ML estimates for materials that may not exist:

Within ML-DFT (r2SCAN), Sr2MgPN in P4/mmm is found to have an incompressibility of 66 GPa.
Within ML-DFT (r2SCAN), LaYNi3BiO10 in P-62m, No. 189 is found to have an incompressibility of 173 GPa.
Within ML-r2SCAN+rVV10, Pr4PtHg in F-43m, No. 216 is found to have an incompressibility of 58 GPa.
Within ML-DFT (r2SCAN), YTi8PbSc2C6 in R3m, No. 160 is found to have an incompressibility of 130 GPa.